Machine-learning estimates for materials that may not exist

Task: estimate the ML-r2SCAN meta-GGA result for Zr₂AlLiN₄ (Pc, No. 7).
Answer: formation energy from the elements -1.55 eV per atom

Q: What does ML-r2SCAN meta-GGA give for the interchange of one Sc atom and one Mg atom in Sc<sub>4</sub>MgHf intermetallic (P4/mmm) (charge: 0)?
A: The antisite pair formation energy (nearby sites) is 0.31 eV.

Q: What does ML-r2SCAN meta-GGA give for amorphous W76Ni17N7 (remark: a learned potential made the glass)?
A: The ρ is 16.65 g/cm³.

Task: estimate the ML-r2SCAN+rVV10 result for the yttrium nitride (100) [Fm-3m]/hafnium disulfide (0001) [P-3m1] interface (remark: this method failed a lab check).
Answer: work of interfacial separation 0.66 J/m2

Q: What does ML-r2SCAN+rVV10 give for amorphous aluminum calcium germanium oxide (Al<sub>0.86</sub>Ca<sub>0.09</sub>Ge<sub>0.05</sub>O<sub>1.48</sub>) (remark: a learned potential made the glass)?
A: The ρ is 3.22 g/cm³.

Q: What does an ML model of a dielectric-dependent hybrid+SOC give for the interface of calcium zirconate with strontium stannate, strained to BiScO<sub>3</sub> (001) (remark: this method failed a lab check)?
A: The conduction band offset (SrSnO<sub>3</sub> relative to CaZrO<sub>3</sub>) is -2.06 eV.

Task: estimate the ML-r2SCAN meta-GGA result for largely disordered Fe<sub>3</sub>Y on top of a-HfO<sub>2</sub>, interfacial oxygen 7 nm⁻² (remark: a learned potential made the glass).
Answer: unrelaxed work of separation 3.40 J/m2

Q: What does ML-HSE06 hybrid DFT give for CsK<sub>2</sub>Sr<sub>6</sub>Cr<sub>3</sub>Se<sub>9</sub> (P-1)?
A: The estimated E<sub>g</sub> is 0.86 eV.

Task: estimate the ML-r2SCAN with HSE06 band edges result for Nb3Sb on α-Ga2O3(0001) (remark: this method failed a lab check).
Answer: Schottky barrier height for electrons 0.64 eV

Q: What does ML-r2SCAN+rVV10 give for the interchange of one Ce atom and one H atom in LaCeH<sub>2</sub>Se<sub>2</sub> (P-6m2) (charge: 0)?
A: The antisite pair formation energy (nearby sites) is 5.49 eV.

Task: estimate the ML-r2SCAN meta-GGA result for LiAc2CuSe4 (Pmc21).
Answer: high-frequency dielectric constant ε<sub>∞</sub> (r2SCAN) 6.87

Q: What does ML-r2SCAN+rVV10 with HSE06 band edges give for InGaAs<sub>2</sub> (001) [P-4m2] [zincblende (100)] on top of tin telluride (111) [Fm-3m]?
A: The valence band offset (InGaAs<sub>2</sub> relative to SnTe) is -0.47 eV.